Properties predicted by machine learning for materials that may not exist (not first-principles results):

* InRhS3 in I41/amd: ML-r2SCAN+rVV10 and r2SCAN elastic stiffness C13 60 GPa